# Surrogate-model predictions (not simulated directly)

At the ML-r2SCAN+rVV10 level, a-GeSbTeSe (atomic ratio Ge:Sb:Te:Se = 17:9:47:27) (remark: a learned potential made the glass) shows a formation energy of 0.0 eV atom⁻¹.